| Crystal | Space group | Method | Hole mass [m0] |
|---|---|---|---|
| triclinic C$_{16}$H$_{15}$AgO$_3$S$_2$ | #2 | ML-r²SCAN+rVV10 | 6.9 |
| cubic Ni$_3$NCl$_3$ | #221 | ML-r2SCAN meta-GGA | 1.06 |
| monoclinic Mg$_5$GeSb$_2$ | #7 | ML-r²SCAN+rVV10 | 0.40 |
| monoclinic KSnBr$_2$F | #11 | ML-r²SCAN+rVV10 | 1.50 |
| triclinic C$_{15}$H$_{14}$F$_2$O$_3$S | #2 | ML-r²SCAN+rVV10 | 11.9 |
| cubic Cs$_2$KMoBr$_6$ | #225 | ML-r²SCAN+U+rVV10 | 2.97 |
| rhombohedral MgPtSc$_2$O$_6$ | #148 | ML-r2SCAN meta-GGA | 2.17 |
| monoclinic Zn$_2$NiF$_6$ | #12 | ML-r²SCAN+rVV10 | 5.4 |